Formula, Symmetry, Case, Functional, Remark, Transition level ε(0/-) measured from the VBM [eV]
argyrodite Ag8GeS6, -, point defect As_Ge, ML-DFT-HSE06, further charges may be stable, 1.32
Mg6Se5S, C2/m, Li on Mg's site, ML-r2SCAN with HSE06 band edges, further charges may be stable, 0.16
Ga2SeS, Pnma, N on S's site, ML-r2SCAN with HSE06 band edges, further charges may be stable, 0.45
tetragonal SrCuSF, P4/nmm, point defect S_F, ML-r2SCAN with HSE06 band edges, further charges may be stable, 0.18
tetragonal Mg4ZnS5, I-4m2, point defect Zn_S, ML-r2SCAN with HSE06 band edges, further charges may be stable, 3.74
monoclinic K3Pu3As2P4O24, C2/m, point defect P_K, ML-r2SCAN with HSE06 band edges, further charges may be stable, 2.78
hexagonal La3CuSnSe7, P63, point defect Al_Sn, ML-DD-RSH-CAM, further charges may be stable, 0.28
tetragonal BaTe2, I4/mcm, point defect As_Te, ML-DD-RSH-CAM, further charges may be stable, 0.38
rhombohedral Si5Ag5Po2P5S3, R3m, point defect V_Ag, ML-DFT-HSE06, further charges may be stable, 0.06
Zn4OF6, P63mc, F vacancy, ML-DD-RSH-CAM, further charges may be stable, 6.54
orthorhombic Ga5As3S3, Pmm2, point defect Sb_Ga, ML-r2SCAN with HSE06 band edges, further charges may be stable, 1.62
cubic NbRuSb, F-43m, point defect C_Sb, ML-DFT-HSE06, further charges may be stable, 0.45
InGa2MoSe5O, P422, O vacancy, ML-DD-RSH-CAM, further charges may be stable, 1.60
orthorhombic Y2Mo3O12, Pba2, point defect Ta_Mo, ML-r2SCAN with HSE06 band edges, further charges may be stable, 1.61
hexagonal GaN, P63mc, point defect Zn_Ga, ML-r2SCAN with HSE06 band edges, further charges may be stable, 0.47
Y5ScN6, C2/m, O on N's site, ML-DFT-HSE06, further charges may be stable, 1.58
orthorhombic Ca2ZrO4, Pbam, point defect Al_Zr, ML-r2SCAN with HSE06 band edges, further charges may be stable, 1.25
orthorhombic Al7Hg3Ge3As13, Ccce, point defect C_As, ML-r2SCAN with HSE06 band edges, further charges may be stable, 0.05
chalcopyrite BeGeP2, -, point defect Al_Be, ML-r2SCAN with HSE06 band edges, further charges may be stable, 1.90
monoclinic Bi2AsS2, C2/m, point defect I_S, ML-DFT-HSE06, further charges may be stable, 0.81
triclinic Na2GeSe3, P-1, point defect Al_Ge, ML-DD-RSH-CAM, further charges may be stable, 1.24
hexagonal InSe, P63/mmc, point defect O_Se, ML-r2SCAN+rVV10 with HSE06 band edges, further charges may be stable, 1.48
Mg3CdS4, P-43m, Cd on S's site, ML-DFT-HSE06, further charges may be stable, 3.73
monoclinic BeSiAsP, Cc, point defect Ir_Be, ML-r2SCAN with HSE06 band edges, further charges may be stable, 1.39